compound & symmetry & functional & remark & result \\
\hline
Zn2NiMnAl2O8 & P21/c & ML-r2SCAN+U & - & E_form -2.30 eV atom⁻¹ \\
In0.8125Al0.125Ga0.0625As–In0.8125Al0.1875As0.875Sb0.125 heterointerface, pseudomorphic on InP(110) & - & ML-HSE06 with spin–orbit coupling & this method failed a lab check & conduction band offset ΔEc (positive if lower in In0.8125Al0.125Ga0.0625As) 0.09 eV \\